ML estimates for materials that may not exist.

Pm-3m SrTl(100) on Pmn21 Cu2ZnSiS4(110), fit 2 by ML-r2SCAN+rVV10 with HSE06 band edges (remark: this method failed a lab check) → n-SBH 0.9 eV
TiZr2O3N2(100) [Cmc21, orthorhombic] by ML-r2SCAN meta-GGA → surface energy 1.1 J/m²